Predictions of a model fitted to DFT for known or invented materials:

We ran ML-DFT-r2SCAN on C12H14O6(10-1) surface (P21/c) and found that its ionization energy is 5.64 eV.
When InGaO3(10-10) surface (P63/mmc) is calculated with ML-r²SCAN+rVV10, the ionization energy is 6.15 eV.
We ran ML-r²SCAN+rVV10 with HSE06 band edges on cubic BP (110) with a hexagonal Nb2GaC (0001) overlayer (remark: this method failed a lab check) and found that its electron Schottky barrier is 1.12 eV.
We ran ML-DFT-PBEsol on Fe8NiRh7 (Pm-3m) and found that its resistivity ρ at 300 K is 6.4 μΩ-cm.
We ran ML-r²SCAN with HSE06 band edges on a sodium self-interstitial in Na3Pr2YO6 (Fddd) (remark: further charges may be stable; 4f levels left out) and found that its (0/-1) defect level above the top of the valence band is 4.95 eV.
When ScAgGe (F-43m) (at a temperature of 300 K) is calculated with ML-DFT-r2SCAN, the κL (isotopically pure) is 8.6 W m⁻¹ K⁻¹.
We ran ML-r²SCAN+U on NiSn2O5 (Pm) and found that its estimated E_gap is 1.12 eV.
When the W–Zr exchange defect in ZrGaRh6W4 (Pca21) (charge: 0) is calculated with ML-DFT-r2SCAN, the formation energy of a pair of neighbouring anti-site defects is 0.22 eV.
When F-43m AlAs(110) on R-3c LaAlO3(01-12), fit 3 is calculated with ML-r²SCAN+rVV10 with HSE06 band edges, the valence band offset (AlAs relative to LaAlO3) is 2.42 eV.
When V8SbSe (I-43m) is calculated with ML-DFT-r2SCAN, the E_f is -0.26 eV atom⁻¹.
We ran ML-r²SCAN+rVV10 on CsNaZn2As2 (P4mm) and found that its hole effective mass is 0.51 mₑ.
When Hf3TaRu4 (P4mm) is calculated with ML-DFT-r2SCAN, the estimated E_gap is 0.00 eV.